Rough figures, taken from calculations and perturbed at random

Calculations on the H interstitial as a nearest neighbour of the Mo-on-In substitution in cubic In2O3 with approximate HSE06 yield a transition level above valence band (+3/+2) of 2.18 eV.

With approximate HSE06, we obtain for substitutional S on the O sublattice paired with a H atom at an interstitial site in β-Ga2O3 (remark: at or just beyond a band edge in HSE06) a transition level for +1/-1 relative to the VBM of 4.44 eV.

Calculations on F at an interstitial site as a nearest neighbour of S occupying one N site in wurtzite GaN with approximate HSE06 (remark: the host may rearrange around S_N–F_i(+2)) yield a +2/0 ionization level above the VBM of 0.78 eV.

With approximate HSE06, we obtain for Ti in place of one Hf atom next to Zr in place of one Hf atom in ferroelectric orthorhombic HfO2 a thermodynamic charge transition level (+1/0) from the valence band of 0.67 eV.

With approximate HSE06, we obtain for O in place of one C atom paired with a V_Si vacancy in 4H-SiC a transition level for +1/0 relative to the VBM of 0.93 eV.

With approximate HSE06, we obtain for the Li_Zn-Sn_In pair in InGaZnO4 in P2/m (an ordered alloy) a +1/0 level, VBM-referenced of -0.1 eV.

With approximate HSE06, we obtain for a complex of a Hf_Y substitution and silicon on the yttrium site in cubic Y2O3 in Ia-3 a 0/-1 thermodynamic level (from VBM) of 5.4 eV.

Calculations on the Ga_Zr-Ti_Zr complex in monoclinic ZrO2 in P21/c with approximate HSE06 yield a location of ε(-1/-2) above the valence band edge of 4.04 eV.

With approximate HSE06, we obtain for Ga on Hf's site next to Ta on Hf's site in Hf0.5Zr0.5O2 in hafnia's polar orthorhombic form, with Hf and Zr in alternate (001) planes (remark: the host may rearrange around Ga_Hf–Ta_Hf(+2)) a (+2/+1) level measured from the valence band maximum of 0.45 eV.

With approximate HSE06, we obtain for the In_Si-Ni_i pair in silicon a +1/0 ionization level above the VBM of -0.18 eV.

With approximate HSE06, we obtain for Zn on the Al site next to a Zn atom occupying an Al site in α-Al2O3 in R-3c an energy of the +1/0 transition above the valence band top of 0.87 eV.

With approximate HSE06, we obtain for the N_O-V_O pair in A-La2O3 (remark: a level of N_O–v_O may be missing) a ε(+1/0) − E_V of 3.72 eV.